Surrogate-model predictions

Calculations on C on Si's site next to Na on Si's site in HfSiO4 (space group I41/amd) with ML-predicted HSE06 (remark: shallow levels aren't counted) yield a (+1/0) defect level above the top of the valence band of 1.24 eV.